Within ML-r2SCAN, the (10-2) surface of Tm2OSe2 (P21/c) (remark: 4f levels left out) is found to have an estimated gap at face of 2.45 eV.

a (100)-oriented tetragonal SrFeSbF surface (P4/nmm) was studied in ML-r2SCAN, where its estimated gap at face equals 0.20 eV.

a (110)-oriented monoclinic BaSnSiS₄ surface (P2₁/m) was studied in ML-r²SCAN+rVV10, where its estimated gap at face equals 2.36 eV.

a (011)-oriented triclinic Fe₃AlO₆ surface (P1̄) was studied in ML-r2SCAN, where its estimated gap at face equals 1.74 eV.

Within ML-r²SCAN+rVV10, a (101̄1)-oriented rhombohedral AgCSeO₃F₃ surface (R3̄) is found to have an estimated gap at face of 2.77 eV.

Within ML-r²SCAN+U, a (101̄)-oriented monoclinic RbCr₃O₈ surface (C2/m) is found to have an estimated gap at face of 1.68 eV.

Within ML-r2SCAN, a (101)-oriented tetragonal BaAl₄Ta₂O₁₂ surface (I4/m) is found to have an estimated gap at face of 4.10 eV.

a (101̄4)-oriented rhombohedral KN₃ surface (R3̄m) was studied in ML-r2SCAN, where its estimated gap at face equals 4.38 eV.

The (100) surface of AgGaW2O8 (P2/c) was studied in ML-r2SCAN, where its estimated gap at face equals 2.34 eV.

The (110) surface of AsPSe3 (Ima2) was studied in ML-r²SCAN+rVV10, where its estimated gap at face equals 1.33 eV.

The (110) surface of CaBr2 (Pa-3) was studied in ML-r2SCAN, where its estimated gap at face equals 4.76 eV.

The (10-10) surface of AgNi(SeO4)2 (R-3) was studied in ML-r2SCAN, where its estimated gap at face equals 0.23 eV.

a (100)-oriented monoclinic AgVP₂O₆ surface (P2/c) was studied in ML-r²SCAN+rVV10, where its estimated gap at face equals 1.16 eV.

The (101) surface of BaLiSeF (P4/nmm) was studied in ML-r2SCAN, where its estimated gap at face equals 2.96 eV.

The (201) surface of ZnGa2Zr2S6 (C2/m) was studied in ML-r2SCAN, where its estimated gap at face equals 0.49 eV.

Within ML-r2SCAN, a (110)-oriented monoclinic CoSnF₇ surface (P2₁/c) is found to have an estimated gap at face of 1.71 eV.

The (302̄) facet of monoclinic BaPO₂(AsO₄) (P2₁/c) was studied in ML-r2SCAN, where its estimated gap at face equals 4.08 eV.

Within ML-r²SCAN+rVV10, the (001) surface of CaSr5Te6 (C2/m) is found to have an estimated gap at face of 1.91 eV.

Within ML-r2SCAN, a (001)-oriented triclinic SrSn₂O₅ surface (P1̄) is found to have an estimated gap at face of 1.34 eV.

a (011)-oriented orthorhombic Bi₂SnS₄ surface (Pnma) was studied in ML-r²SCAN+rVV10, where its estimated gap at face equals 0.89 eV.

a (110)-oriented monoclinic Ni₂Ge₃O₈ surface (C2/m) was studied in ML-r2SCAN, where its estimated gap at face equals 2.66 eV.

The (100) surface of Zn4P6N12S (I-43m) was studied in ML-r2SCAN, where its estimated gap at face equals 1.33 eV.

Within ML-r²SCAN+rVV10, the (21-30) surface of CdSe (P63mc) is found to have an estimated gap at face of 0.90 eV.

a (010)-oriented orthorhombic SrO₂ surface (Pna2₁) was studied in ML-r2SCAN, where its estimated gap at face equals 2.84 eV.

Within ML-r2SCAN, a (110)-oriented tetragonal Pb₂ZrTiO₆ surface (P4mm) is found to have an estimated gap at face of 2.68 eV.

Within ML-r2SCAN, the (201) surface of KCaBO3 (C2/m) is found to have an estimated gap at face of 3.50 eV.

Within ML-r2SCAN, a (100)-oriented tetragonal SrCrO₄ surface (I4₁/amd) is found to have an estimated gap at face of 2.49 eV.

a (011)-oriented triclinic NaCON₄H surface (P1̄) was studied in ML-r2SCAN, where its estimated gap at face equals 4.19 eV.

Within ML-r2SCAN, the (0001) surface of ZnSiF6 (R-3) is found to have an estimated gap at face of 5.99 eV.

Within ML-r2SCAN, a (0001)-oriented rhombohedral CaSnO₃ surface (R3̄) is found to have an estimated gap at face of 3.70 eV.

a (100)-oriented cubic LaF₃ surface (Pm3̄m) was studied in ML-r2SCAN, where its estimated gap at face equals 6.58 eV.

a (001)-oriented orthorhombic KNaTe surface (Pnma) was studied in ML-r2SCAN, where its estimated gap at face equals 2.42 eV.